{"formula": "RhNb3Se6", "sg": "P6322", "xc": "ML-HSE06", "estimated electronic band gap [eV]": 0.00}
{"formula": "Ho2HfC4", "sg": "Ibam", "case": "(011) surface", "xc": "ML-r2SCAN", "work function Φ [eV]": 3.08}
{"formula": "tetragonal Cu5In23Se31", "sg": "P-42_1m", "xc": "ML-r2SCAN+rVV10", "shear elastic modulus [GPa]": 16.7}
{"formula": "In0.9375Al0.0625As0.875Sb0.125/Al0.6875Ga0.3125Sb heterojunction grown on InP(001)", "xc": "ML-HSE06 + SOC", "remark": "this method failed a lab check", "valence band discontinuity ΔEv (positive if higher in the first layer) [eV]": -0.31}
{"formula": "antiperovskite Sr3BiN(100) covered by cubic TiIr3(100)", "xc": "ML-r2SCAN+rVV10", "remark": "this method failed a lab check", "work of interfacial separation [J/m²]": 2.31}
{"formula": "Np2Ti6PtW3O24", "sg": "P-3", "xc": "ML-r2SCAN+U", "mh* [m₀]": 13.5}
{"formula": "CdSe0.1875Te0.8125/Hg0.375Cd0.625Se0.5625Te0.4375 heterojunction grown on CdTe(001)", "xc": "ML-HSE06 + SOC", "remark": "this method failed a lab check", "conduction band discontinuity ΔEc (positive if higher in the second layer) [eV]": -0.65}
{"formula": "monoclinic Cu5Ni", "sg": "C2/m", "xc": "ML-r2SCAN", "bare plasma frequency ωpl [eV]": 6.65}